Output of a DFT surrogate for materials that may not exist (not calculations):

ML-r2SCAN+rVV10 run on P63/mmc K3Bi(0001) on R-3m Ba3P2O8(0001) finished: interface dipole Δ = 1.02 eV
ML-DFT-r2SCAN run on Ca6RhAg5 (Cmmm) finished: real part of the dielectric function at 633 nm = -10.5